Within ML-DFT (r2SCAN), monoclinic OSe₆Sn₂Tl₄Zn [#9] (at 300 kelvin) is found to have an isotopically pure lattice thermal conductivity of 0.284 W/(m K).

monoclinic MnSe₃Zr [#9] (at 300 kelvin) was studied in ML-r²SCAN+rVV10, where its isotopically pure lattice thermal conductivity equals 1.44 W/(m K).

tetragonal As₂Se₂Si₂Zn [#111] (at 300 kelvin) was studied in ML-r²SCAN+rVV10, where its isotopically pure lattice thermal conductivity equals 16.5 W/(m K).

Within ML-DFT (r2SCAN), Na3LaO3 [Pm-3m] is found to have a mean lattice thermal conductivity with one isotope of each element at 300 K by the Boltzmann equation in r2SCAN of 6.4 W/(m K).

Within ML-DFT (r2SCAN), LiAlSi2Ge2 [P63/m] is found to have a mean lattice thermal conductivity with one isotope of each element at 300 K by the Boltzmann equation in r2SCAN of 7.3 W/(m K).

Within ML-DFT (r2SCAN), monoclinic Ge₂O₁₀Zn₄ [#12] is found to have a mean lattice thermal conductivity with one isotope of each element at 300 K by the Boltzmann equation in r2SCAN of 2.94 W/(m K).

Mg2Te4Se2O19 [P-62c] (at 300 K) was studied in ML-DFT (r2SCAN), where its isotopically pure lattice thermal conductivity equals 2.88 W/(m K).

C6H18SSi2 [C2/c] was studied in ML-r²SCAN+rVV10, where its mean lattice thermal conductivity with one isotope of each element at 300 K by the Boltzmann equation in r2SCAN equals 1.30 W/(m K).

Within ML-DFT (r2SCAN), orthorhombic CaIn₄OSe₆ [#61] (at 300 kelvin) is found to have an isotopically pure lattice thermal conductivity of 0.73 W/(m K).

Within ML-DFT (r2SCAN), orthorhombic AgHfScSe₄ [#74] (at 300 kelvin) is found to have an isotopically pure lattice thermal conductivity of 1.94 W/(m K).

triclinic Cu₄Li₄Rb₈S₄SeTe₃ [#2] (at 300 kelvin) was studied in ML-DFT (r2SCAN), where its isotopically pure lattice thermal conductivity equals 0.64 W/(m K).

trigonal AcCu₃S₃ [#162] (at 300 kelvin) was studied in ML-DFT (r2SCAN), where its isotopically pure lattice thermal conductivity equals 1.24 W/(m K).

alpha-gallium fluoride (at 300 kelvin) was studied in ML-DFT (r2SCAN), where its isotopically pure lattice thermal conductivity equals 12.4 W/(m K).

triclinic Ba₅GeTe₆ [#2] (at 300 kelvin) was studied in ML-r²SCAN+rVV10, where its isotopically pure lattice thermal conductivity equals 0.99 W/(m K).

Within ML-r²SCAN+rVV10, triclinic Ir₂S₃ (iridium(III) sulfide) [#1] is found to have a mean lattice thermal conductivity with one isotope of each element at 300 K by the Boltzmann equation in r2SCAN of 25.2 W/(m K).

cubic Al₂CoSe₄ [#227] (at 300 kelvin) was studied in ML-DFT (r2SCAN), where its isotopically pure lattice thermal conductivity equals 8.9 W/(m K).

Within ML-r²SCAN+rVV10, monoclinic Ga₂SSe₂ [#9] (temperature: 300) is found to have a mean lattice thermal conductivity with one isotope of each element at 300 K by the Boltzmann equation in r2SCAN of 5.4 W/(m K).

Within ML-DFT (r2SCAN), orthorhombic Lu₂SSe₂ [#71] (at 300 kelvin) is found to have an isotopically pure lattice thermal conductivity of 6.8 W/(m K).

Within ML-r²SCAN+rVV10, AgInAl4Te8 [P1] (at 300 K) is found to have an isotopically pure lattice thermal conductivity of 2.40 W/(m K).

Within ML-r²SCAN+rVV10, Rb2PtCl4 [P4/mmm] (at 300 K) is found to have an isotopically pure lattice thermal conductivity of 0.88 W/(m K).

Within ML-DFT (r2SCAN), monoclinic Ag₆O₈Re₂SeTe [#4] (at 300 kelvin) is found to have an isotopically pure lattice thermal conductivity of 0.45 W/(m K).

trigonal LiN₃Zr₂ [#164] (at 300 kelvin) was studied in ML-DFT (r2SCAN), where its isotopically pure lattice thermal conductivity equals 7.4 W/(m K).

orthorhombic Bi₂O₁₀ScSeY₃ [#62] (at 300 kelvin) was studied in ML-DFT (r2SCAN), where its isotopically pure lattice thermal conductivity equals 1.79 W/(m K).

Within ML-DFT (r2SCAN), monoclinic CuKPtS₃ [#12] is found to have a mean lattice thermal conductivity with one isotope of each element at 300 K by the Boltzmann equation in r2SCAN of 2.97 W/(m K).

monoclinic La₂O₃₂Sr₂₉ [#12] (at 300 kelvin) was studied in ML-DFT (r2SCAN), where its isotopically pure lattice thermal conductivity equals 5.1 W/(m K).

monoclinic Ba₃Li₉P₂₅Sc₂ [#14] (at 300 kelvin) was studied in ML-DFT (r2SCAN), where its isotopically pure lattice thermal conductivity equals 1.08 W/(m K).

cubic Ba₂O₆TmU [#225] (at 300 kelvin) was studied in ML-DFT (r2SCAN), where its isotopically pure lattice thermal conductivity equals 4.3 W/(m K).

trigonal CoK₄O₁₅W₄ [#147] (at 300 kelvin) was studied in ML-r²SCAN+U, where its isotopically pure lattice thermal conductivity equals 1.11 W/(m K).

Within ML-r²SCAN+U, Dy2Ge2O7 [P41212] (at 300 K) is found to have an isotopically pure lattice thermal conductivity of 4.2 W/(m K).

tetragonal ordered Cd₀.₂Mg₀.₈Se [#115] (temperature: 300) was studied in ML-r²SCAN+rVV10, where its mean lattice thermal conductivity with one isotope of each element at 300 K by the Boltzmann equation in r2SCAN equals 8.9 W/(m K).

Within ML-r²SCAN+U, monoclinic Cl₄OV₂ [#3] (at 300 kelvin) is found to have an isotopically pure lattice thermal conductivity of 5.2 W/(m K).

Within ML-DFT (r2SCAN), tetragonal AgHF₂ (silver bifluoride) [#140] (at 300 kelvin) is found to have an isotopically pure lattice thermal conductivity of 1.92 W/(m K).